Surrogate-model predictions

1. wurtzite AlN, interstitial Mo (Mo(i)) diffusion, +3 charge state: ML-estimated r2SCAN migration barrier 2.17 eV
2. HfO2 [Pca21], Mg on Hf's site next to interstitial vanadium (V, which isn't a vacancy): ML-predicted HSE06 (remark: shallow levels aren't counted) transition level above valence band (+3/+1) 0.63 eV
3. monoclinic ZrO2 [P21/c], Sr-Mo pair (Sr(Zr)–Mo(Zr)): ML-HSE06 binding energy (positive if they attract) (between neutral defects) 4.47 eV
4. β-Ga2O3 [C2/m], C on O's site next to Mo on Ga's site: ML-estimated HSE06 (remark: shallow levels aren't counted) transition level above valence band (+1/0) 2.9 eV
5. hexagonal BN, Cu-vacancy pair (Cu(i)–V(B)): ML-HSE06 (remark: shallow levels aren't counted) transition level above valence band (-1/-2) 4.53 eV
6. MgO [Fm-3m], Cu on Mg's site next to interstitial Mn: surrogate HSE06 binding energy (positive if they attract) (Cu_Mg(+1) + Mn_i(+3) → Cu_Mg–Mn_i(+4)) 0.18 eV
7. InGaZnO4 [P2/m], Cd-Be pair (Cd(Ga)–Be(Zn)), atomically ordered alloy: estimated HSE06 binding energy (positive if they attract) (between neutral defects) 0.35 eV
8. corundum (Al2O3), I-C pair (I(O)–C(Al)): surrogate HSE06 binding energy (positive if they attract) (C_Al(+1) + I_O(+1) → C_Al–I_O(+2)) 1.4 eV
9. 4H-SiC [P63mc], Si-Sc pair (Si(C)–Sc(C)): ML-estimated HSE06 (remark: shallow levels aren't counted) transition level above valence band (+3/+2) 0.31 eV
10. wurtzite GaN, Fe-Cu pair (Fe(Ga)–Cu(Ga)): estimated HSE06 binding energy (positive if they attract) (Fermi level at mid-gap) 0.28 eV
11. C [Fd-3m], Li-vacancy pair (Li(i)–V(C)): ML-estimated HSE06 (remark: shallow levels aren't counted) transition level above valence band (0/-1) 2.59 eV
12. rhombohedral LaAlO3 [R-3c], Li-vacancy pair (Li(i)–V(O)): ML-HSE06 binding energy (positive if they attract) (Fermi level at the conduction band's bottom) 0.77 eV
13. rutile SnO2, Sb-C pair (Sb(Sn)–C(Sn)): ML-predicted HSE06 binding energy (positive if they attract) (C_Sn(0) + Sb_Sn(+1) → C_Sn–Sb_Sn(+1)) 0.31 eV
14. cubic BAs [F-43m], Ga on B's site next to Re on B's site: ML-HSE06 (remark: shallow levels aren't counted) transition level above valence band (+2/+1) 0.54 eV
15. alpha-quartz SiO2 [P3221], Ag on Si's site next to B on Si's site: estimated HSE06 (remark: shallow levels aren't counted) transition level above valence band (+1/0) 0.47 eV
16. rutile TiO2 [P42/mnm], F on O's site next to interstitial Co: ML-predicted HSE06 binding energy (positive if they attract) (F_O(0) + Co_i(0) → F_O–Co_i(0)) 0.14 eV
17. diamond cubic Si [Fd-3m], substitutional vanadium impurity adjacent to a substitutional In impurity: surrogate HSE06 binding energy (positive if they attract) (Fermi level at the conduction band's bottom) 0.34 eV
18. zincblende InP, Fe-Mg pair (Fe(i)–Mg(In)): estimated HSE06 binding energy (positive if they attract) (Fermi level at mid-gap) 0.56 eV
19. garnet Y3Al5O12, interstitial Sn (Sn(i)) diffusion, +2 charge state: surrogate r2SCAN migration barrier 1.14 eV
20. zincblende GaP, Mn-Be pair (Mn(i)–Be(Ga)): ML-estimated HSE06 binding energy (positive if they attract) (between neutral defects) 2.06 eV
21. alpha-SnO, Na-Cl pair (Na(Sn)–Cl(O)): surrogate HSE06 binding energy (positive if they attract) (between neutral defects) 1.06 eV
22. alpha-quartz GeO2 [P3121], Si-Ca pair (Si(Ge)–Ca(Ge)): estimated HSE06 (remark: shallow levels aren't counted) transition level above valence band (+2/+1) 0.6 eV
23. zincblende ZnTe, Na-vacancy pair (Na(i)–V(Zn)): estimated HSE06 binding energy (positive if they attract) (v_Zn(-2) + Na_i(+1) → v_Zn–Na_i(-1)) 1 eV
24. zincblende ZnS, C-Se pair (C(i)–Se(S)): surrogate HSE06 binding energy (positive if they attract) (Se_S(0) + C_i(-1) → Se_S–C_i(-1)) 0.29 eV
25. bixbyite In2O3, interstitial Sr (Sr(i)) diffusion, +2 charge state: estimated r2SCAN migration barrier 1.79 eV
26. Cu2O [Pn-3m], Sr-Mn pair (Sr(Cu)–Mn(Cu)): estimated HSE06 binding energy (positive if they attract) (Mn_Cu(+1) + Sr_Cu(+1) → Mn_Cu–Sr_Cu(+2)) -0.16 eV
27. β-Si3N4, interstitial Hf (Hf(i)) diffusion, +1 charge state: ML-predicted HSE06 migration barrier 1.29 eV
28. zincblende GaAs [F-43m], P-Nb pair (P(Ga)–Nb(Ga)): ML-estimated HSE06 (remark: shallow levels aren't counted) transition level above valence band (+2/+1) 0.76 eV
29. zinc-blende GaSb [F-43m], I on Sb's site next to N on Sb's site: surrogate HSE06 binding energy (positive if they attract) (I_Sb(0) + N_Sb(0) → I_Sb–N_Sb(0)) 0.4 eV